Estimates, from a fitted model

# ML-estimated cell parameter a [ångströms]; ML-estimated average volume per atom [Å³]; ML-estimated Young's modulus [GPa]
Sc₄SiSe₃ (I4/mmm) | 6.80, 20.3, 130
EuDyRu₄ (Fd-3m) | 7.76, 18.04, 120
PrTiMn₁₁ (I4/mmm) | 9.06, 14.35, 160
SnNiMg (P-62m) | 6.80, 17.84, 100
Mn2TiSn (Fm-3m) | 6.073, 15.68, 150
K₂NaMoH₆ (Fm-3m) | 9.28, 14.34, 35
Fe8Pd8O23 (I4/mmm) | 5.097, 10.67, 180
SmIO (P4/nmm) | 4.047, 24.7, 55
Ga₂Ag₂O₂SeS (P4mm) | 5.058, 17.51, 61
Ce3GaPtS7 (P63) | 10.67, 22.4, 80
Ni₀.₃₉Rh₀.₆₁ (Fm-3m) | 3.977, 12.82, 290
BaNb₄Sb₁₀Sn₂ (Im-3) | 9.98, 25.4, 110
Ta3InS6 (P6322) | 6.116, 20.6, 90
RbSr₀.₉₈Tm₀.₀₂Br₂.₄₆Cl₀.₅₄ (Pm-3m) | 6.52, 37.0, 23
rhenium ditelluride (P6₃/mmc) | 4.751, 25.2, 65
CeCo₁₁Tb (I4/mmm) | 7.11, 13.73, 140